compound & space group & case & method & remark & result \\
\hline
orthorhombic Cd3Hg2TeS4 & Imm2 & - & ML-r²SCAN & - & ε_elec from r2SCAN 8.1 \\
monoclinic HfZn2GeO6 & C2/m & - & ML-HSE & - & estimated bandgap energy 4.34 eV \\
hexagonal Al4C2SbTe & P-6m2 & - & ML-r²SCAN & - & bulk modulus K 91 GPa \\
Li29Mg6Ni4 & I4/mmm & - & ML-r²SCAN & - & bulk modulus K 20.5 GPa \\
rhombohedral InOF & R-3 & at T = 300 K & ML-r²SCAN & - & phonon thermal conductivity of the isotopically pure crystal 5.0 W/(m K) \\
tetragonal Al16Sb3As12P & P43 & - & ML-r²SCAN & - & ε_elec from r2SCAN 8.6 \\
Cu(001) on top of Sn-ended CaSnO3(010) & - & - & ML-r2SCAN+rVV10 with HSE06 band edges & - & n-SBH 1.37 eV \\
hexagonal Zr9CsO6N6 & P-62m & - & ML-r²SCAN & - & estimated bandgap energy 0.00 eV \\
monoclinic Ca3Ba2Si2N6 & C2/c & (11-1) surface & ML-r²SCAN & - & IP 2.02 eV \\
amorphous germanium-arsenic-selenium (20 at.% Ge, 19 at.% As and 61 at.% Se) & - & - & ML-r2SCAN+rVV10 & a learned potential made the glass & material density 4.23 g/cc \\
a-In-Si-Mg-Ga-O (cation ratio In:Si:Mg:Ga = 39:27:26:8) & - & - & ML-r²SCAN & a learned potential made the glass & static relative permittivity 10.7 \\
I4/mmm SrGa4(112) on F-43m ZnTe(110) & - & - & ML-r2SCAN+rVV10 with HSE06 band edges & this method failed a lab check & n-SBH 1.19 eV \\
orthorhombic GaRu2La2 & Cmce & - & ML-r²SCAN & - & formation energy -0.43 eV atom⁻¹ \\
orthorhombic Tl2BeF4(100) covered by tetragonal HfH2(101) & - & - & ML-r2SCAN+rVV10 with HSE06 band edges & this method failed a lab check & n-SBH 1.44 eV \\
R-3m RbTbS2(10-14) on I4/mcm SrS2(001) & - & - & ML-r2SCAN+rVV10 with HSE06 band edges & 4f levels left out & Ev(RbTbS2) - Ev(SrS2) 0.43 eV \\
Na3Ti5N12 & C2/c & (001) surface & ML-RPBE & - & ΔE_ads(OH) at the RPBE level 0.05 eV \\